Surrogate-model predictions

ML-predicted r²SCAN+rVV10 gives tetragonal TaNi$_2$(110) deposited on tetragonal FePd(101) a W$_{sep}$ of 4.13 J m⁻².
ML-predicted r²SCAN+rVV10 gives monoclinic ZrTe$_3$(001) deposited on cubic Ag(100) a W$_{sep}$ of 1.03 J m⁻².
ML-predicted r²SCAN+rVV10 predicts that cubic RuAl(110) deposited on trigonal ZrSe$_2$(0001) (remark: this method failed a lab check: work of separation) has a W$_{sep}$ of 1.12 J m⁻².
ML-predicted r²SCAN+rVV10 gives hexagonal YCu$_5$(0001) deposited on tetragonal Sn(101) a W$_{sep}$ of 2.21 J m⁻².